Machine-learning estimates, not calculations

compound	method	remark	work of separation W<sub>sep</sub> [J/m2]
LaTe(100)/LaRh<sub>2</sub>(111) stack	estimated r2SCAN+rVV10	-	1.95
LaBi(100)/V<sub>2</sub>AlC(0001) stack	estimated r2SCAN+rVV10	-	2.3
P63/mmc ScTe(10-11) on P-6m2 MoP(0001)	estimated r2SCAN+rVV10	-	3.16
P63/mcm Zr5Ge3(10-10) on Fm-3m Rh(100)	estimated r2SCAN+rVV10	-	5.13
CaZn<sub>2</sub>P<sub>2</sub>(0001)/Bi<sub>2</sub>Te<sub>3</sub>(0001) stack	estimated r2SCAN+rVV10	-	0.39
TbMg(110)/Ti<sub>2</sub>AlC(0001) stack	estimated r2SCAN+rVV10	-	2.67
Hf<sub>2</sub>S(10-12)/BaS<sub>3</sub>(100) stack	estimated r2SCAN+rVV10	this method failed a lab check: work of separation	3.89
V<sub>3</sub>S(110)/BaAg<sub>2</sub>(011) stack	estimated r2SCAN+rVV10	-	1.36